Estimated by a model fitted to DFT

- interface between Pb(001) and LaOBr(001) (matlockite type): ML-estimated r²SCAN+rVV10 (remark: this method failed a lab check: a work of adhesion's change between two substrates) work of separation W_sep 0.3 J m-2
- Y2C3(100) (I-43d)/Os(10-10) (P6_3/mmc): ML-estimated r²SCAN+rVV10 work of separation W_sep 3.2 J m-2
- W(110) (Pm-3n)/V2C(110) (Pbcn): ML-estimated r²SCAN+rVV10 work of separation W_sep 6.4 J m-2
- ZrC(100) (Fm-3m)/TiAlN2(110) (P4/mmm) [rock salt (100)]: ML-estimated r²SCAN+rVV10 work of separation W_sep 1.5 J m-2